ML-r²SCAN with HSE06 band edges gives Al on the Sn site in SrSn(PO4)2 in C2/c (in the growth that favours it most) (remark: further charges may be stable) a ΔEf(q = 0) with the Fermi energy at the VBM of 1.31 eV.
ML-r²SCAN gives LaY9Sc2 in P4/mmm a second-order elastic constant C66 of 30.1 GPa.
ML-r²SCAN+U predicts that a neutral Sr vacancy in Sr2NiMoO6 in Fm-3m (Sr-rich) has a ΔM_tot of 0.41 μ_B.
ML-r²SCAN predicts that TiBe4Cr4NiIr2 in F-43m has a bulk-to-shear modulus ratio of 1.57.
ML-r²SCAN gives the neutral Co vacancy in CoAu3 in Pm-3m (Co-rich) an unrelaxed defect formation energy of 0.55 eV.
ML-r²SCAN gives FeGaSi in I4mm a Fermi-surface rms average of vF of 4.60 ×10⁵ m/s.
ML-r²SCAN gives LaPt2Zn in Pmmn an imaginary permittivity ε″ at 633 nm of 18.9.
ML-r²SCAN gives Cs3Tm(PO4)2 in P21/m an ω_max of 1136 cm⁻¹.
ML-r²SCAN gives BaSrMg2C2 in P1 a Fermi-level density of states of 0.428 per eV per atom.
ML-r²SCAN+U predicts that MnW3O12 in P-1 has a constant-volume specific heat capacity at 298 K of 0.363 J/g·K.
ML-r²SCAN+rVV10 gives RbHo2Ag3Se5 in C2/m an ω_max of 210 cm⁻¹.
ML-r²SCAN predicts that V2AgO in P63/mmc has an imaginary part of the dielectric constant due to interband transitions at 3 eV of 12.2.
ML-r²SCAN predicts that Mn2InC in P63/mmc has a maximum local spin magnetic moment μ_spin within a sphere of 2.59 μ_B.
ML-r²SCAN+U shifted to the HSE06 gap predicts that MgMnCl2O7 in C2 has an energy at which direct absorption first reaches 10 per micrometre of 6.70 eV.
ML-r²SCAN predicts that KSmBi2S6 in P63/mmc (at 300 K) has a lattice thermal conductivity of 1.17 W m⁻¹ K⁻¹.
ML-r²SCAN predicts that Ru12As5 in I4/m has a solar absorptivity of the opaque material of 37.5 %.
ML-r²SCAN+U predicts that CuCdFeSnO5 in Pmn21 has a valence band DOS mass of 7.5 m_e.
ML-r²SCAN+rVV10 shifted to the HSE06 gap predicts that K4USe5 in I4 has a static refractive index n(0) of 2.24.
ML-r²SCAN+U predicts that BaScIrN6 in P4mm has a DOS(EF) (with SOC) of 0.182 per eV per atom.
ML-r²SCAN gives V2Pd3Ga in Cmmm a reflectance at 550 nm of 56.1 %.
ML-r²SCAN predicts that Ba2SrAu2 in P4/mbm has a reflectance at 450 nm of 46.1 %.
ML-r²SCAN+rVV10 predicts that TlAgTiCl6 in C2 has a magnetization M of 0.000 μB per atom.
ML-r²SCAN+rVV10 and r²SCAN gives NaCeP2S6 in P-1 an effective mass of the electron polaron of 7.2 m_e.
ML-r²SCAN+SOC predicts that Rb3BaZn2F9 in P-3m1 has a magnitude of the conduction-band spin splitting of 0.0 meV.
ML-r²SCAN predicts that TbCoGe2 in Cmcm (remark: 4f moments left out) has a magnetization M of 0.000 μB per atom.
ML-HSE06 gives CsCu2AuS2 in C2/m a predicted minimum direct band gap of 2.71 eV.
ML-r²SCAN+rVV10 gives In2PaCl6 in P21/c a largest phonon DOS gap of 58 cm⁻¹.
ML-r²SCAN gives SrZnInSn2 in I-4m2 an absorptive part ε2 of the interband dielectric function averaged from 800 to 2500 nm of 25.8.
ML-r²SCAN+U+rVV10 shifted to the HSE06 gap predicts that CsMgVCl6 in C2 has an energy at which direct absorption first reaches 1 per micrometre of 3.22 eV.
ML-r²SCAN predicts that AuZrTiS4 in Imma has a D_calc of 5.39 g/cm3.
ML-r²SCAN gives Ba2RhAg2 in C2/m an imaginary part of the dielectric constant due to interband transitions at 1.25 eV of 17.7.
ML-r²SCAN predicts that Ti3PtN in Imma has a Re(ε) at 633 nm of 3.2.